Estimates for ideal, clean interfaces

## film of Pt₂Ge (10-10) on Ni₃Si (100)
surrogate r2SCAN+rVV10 results
work of separation: 4.5 J/m²

## Zn (0001)/InTaO₄ (−111)
surrogate r2SCAN+rVV10 results
remark: this method failed a lab check: a work of adhesion's change between two substrates
work of separation: 0.7 J/m²